Machine-learning estimates, not calculations

estimated HSE06 predicts that Zr on interstitial sites, q = +2 in La2O3 (space group P-3m1) (hexagonal) has a migration barrier of 1.67 eV.
ML-predicted HSE06 gives Cr at an interstitial site next to interstitial O in α-quartz SiO2 (remark: shallow levels aren't counted) a transition level below conduction band (0/-1) of 3.12 eV.
surrogate r2SCAN predicts that C-site Li with an adjacent C vacancy [-1] in 4H-SiC has a migration enthalpy of 3.82 eV.
surrogate r2SCAN gives N on interstitial sites in charge state +1 in GeO2 (space group P3121) (α-quartz) a migration barrier of 1.37 eV.